{"compound": "Pt(111) contact to ML BiOBr", "method": "ML-r2SCAN+rVV10 with HSE06 band edges", "remark": "this method failed a lab check", "electron barrier [eV]": 0.19}
{"compound": "monolayer antimonene on AuIn2(111)", "method": "ML-r2SCAN+rVV10 with HSE06 band edges", "remark": "this method failed a lab check", "electron barrier [eV]": 0.73}